Estimates for ideal, clean interfaces

surrogate r2SCAN+rVV10 gives Pnnm PtGe2(110) on R32 Ni3S2(10-11) an ideal work of separation (W_sep) of 1.5 J/m².